Rough figures, taken from calculations and perturbed at random

Calculations on Ge on Si's site next to Si on N's site in β-Si3N4 in P63/m with approximate HSE06 hybrid DFT (remark: Ge_Si–Si_N(+1) can rearrange into a lower defect; the host may rearrange around Ge_Si–Si_N(+1); Ge_Si–Si_N can rearrange into a lower defect) yield a (2+/+) CTL above the VBM of 1.23 eV.
Calculations on Ge on Zr's site next to Si on Zr's site in monoclinic ZrO2 in P21/c with approximate HSE06 hybrid DFT yield a binding energy E$_b$ (energy cost of separating the pair) for $\mathrm{Ge_{Zr}}$′′ + $\mathrm{Si_{Zr}}^{×}$ ⇌ ($\mathrm{Ge_{Zr}}$-$\mathrm{Si_{Zr}}$)′′ of 0.76 eV.
Calculations on Zn on Si's site next to Zn on Si's site in diamond cubic Si in Fd-3m with approximate HSE06 hybrid DFT yield a (0/−) CTL below the CBM of 1.12 eV.
Calculations on migration of the $\mathrm{Sc_{Hf}}$–$\mathrm{V_{Hf}}$ pair in HfO$_2$ in Pca2$_1$, orthorhombic (polar orthorhombic, net charge -5) with approximate r2SCAN meta-GGA (remark: The guest and the vacancy have formal charges of one sign, so they may repel, and be kept together only by the definition; The r2SCAN search in 96 sites also met a path whose top is at only about 2.2 eV) yield a migration energy barrier along the [0 0 1] direction of 2.25 eV.